Machine-learning estimates, not calculations

According to surrogate r2SCAN+rVV10, MgO(100) covered by CaCl₂(010) has a work of interfacial separation of 0.23 J m-2.
According to surrogate r2SCAN+rVV10, B(112̄0) covered by Ca₂GeO₄(100) has a work of interfacial separation of 3.03 J m-2.
At the surrogate r2SCAN+rVV10 level, AlTaO₄(010) covered by CdTe(100) shows a work of interfacial separation of 0.59 J m-2.
According to surrogate r2SCAN+rVV10, Sr(0001) covered by Cr₂AlC(0001) has a work of interfacial separation of 2.2 J m-2.
At the surrogate r2SCAN+rVV10 level, MoSe₂(0001) covered by YOF(0001) shows a work of interfacial separation of 0.3 J m-2.
According to surrogate r2SCAN+rVV10, I4/mmm Gd2BiO2(001) on R-3 CaSnO3(0001) (remark: this method failed a lab check: work of separation) has a work of interfacial separation of 1.89 J m-2.
According to surrogate r2SCAN+rVV10, AlGaN₂(100) [wurtzite (11-20)] covered by YB₁₂(100) (remark: this method failed a lab check: work of separation) has a work of interfacial separation of 3.46 J m-2.
According to surrogate r2SCAN+rVV10, Cu₃Ge(100) covered by PtSb(101̄0) has a work of interfacial separation of 1.39 J m-2.
At the surrogate r2SCAN+rVV10 level, Rb₂S₃(100) covered by Rb₂Te(110) shows a work of interfacial separation of 0.33 J m-2.
According to surrogate r2SCAN+rVV10, P2/c ScNbO4(110) on R-3c TeO3(01-12) has a work of interfacial separation of 1.56 J m-2.
According to surrogate r2SCAN+rVV10, AgCoO₂(0001) covered by Au(110) (remark: this method failed a lab check: work of separation) has a work of interfacial separation of 2.61 J m-2.
At the surrogate r2SCAN+rVV10 level, TaN(101̄0) (P6̄2m) covered by Ni₃Si(110) shows a work of interfacial separation of 4.32 J m-2.
At the surrogate r2SCAN+rVV10 level, Cr(110) covered by Ti₉Se₂(100) shows a work of interfacial separation of 3.42 J m-2.
At the surrogate r2SCAN+rVV10 level, MgS(100) covered by LaPt₂(100) (remark: this method failed a lab check: work of separation) shows a work of interfacial separation of 1.03 J m-2.
At the surrogate r2SCAN+rVV10 level, CsCl(110) covered by MoB₂(101̄4) (remark: this method failed a lab check: work of separation) shows a work of interfacial separation of 0.6 J m-2.
According to surrogate r2SCAN+rVV10, hexagonal CdSe(101̄0) covered by Y₅Ge₃(0001) (remark: this method failed a lab check: work of separation) has a work of interfacial separation of 1.88 J m-2.
At the surrogate r2SCAN+rVV10 level, rhombohedral LaAlO₃(101̄4) covered by AlB₂(101̄1) (remark: this method failed a lab check: work of separation) shows a work of interfacial separation of 1.61 J m-2.
At the surrogate r2SCAN+rVV10 level, WC(101̄0) covered by TmIn₃(100) shows a work of interfacial separation of 3.1 J m-2.
According to surrogate r2SCAN+rVV10, Zn₃P₂(001) covered by MgO(100) has a work of interfacial separation of 0.48 J m-2.
At the surrogate r2SCAN+rVV10 level, the ZrN(110)/La(111) interface (remark: this method has passed no lab check, and failed one on pairs that react) shows a work of separation (WoS) of 2.94 J m-2.
At the surrogate r2SCAN+rVV10 level, PbO(100) covered by Be(101̄1) (remark: this method failed a lab check: work of separation) shows a work of interfacial separation of 0.44 J m-2.
According to surrogate r2SCAN+rVV10, YH₂(111) covered by FePd(001) has a work of interfacial separation of 2.71 J m-2.
At the surrogate r2SCAN+rVV10 level, ZrSi(010) covered by Ir₂Si(010) shows a work of interfacial separation of 4.92 J m-2.
At the surrogate r2SCAN+rVV10 level, I4/m CsAgO(110) on Pnma LaAsTe(001) shows a work of interfacial separation of 0.63 J m-2.